Machine-learning estimates, not calculations

zinc-blende GaP [F-43m], N atom occupying a P site beside Cd replacing a Ga atom / ML-HSE06 / pair binding energy for a Fermi level at mid-gap 0.41 eV
cubic ZnSe, first-neighbour pair formed by a single Cr interstitial and one O atom in place of a host Se atom / estimated HSE06 / defect-pair binding energy for O_Se(0) + Cr_i(+2) → O_Se–Cr_i(+2) 0.28 eV